ML estimates for materials that may not exist

formula  symmetry  case  theory  ionization potential [eV]
BaSn2P2  R-3m  (10-14) surface  ML-DFT (r2SCAN)  3.24
SrLi18Ce2Cr2Se17  P1  (01-2) surface  ML-r2SCAN+D4  4.66
C5H6IN3O2  P2_12_12_1, No. 19  (011) surface  ML-DFT (r2SCAN)  5.91
ordered Ba0.5Sr0.5Te0.5Se0.5  R3m, No. 160  (11-23) surface  ML-r2SCAN+rVV10  4.48
Na2CdCl4  Cmmm, No. 65  (201) surface  ML-r2SCAN+rVV10  7.30
Mg2GaTaN4  Pc  (010) surface  ML-DFT (r2SCAN)  4.91
CaSiAs2  P41212  (001) surface  ML-DFT (r2SCAN)  5.08
KVO3  C2/c, No. 15  (010) surface  ML-r2SCAN+rVV10  6.56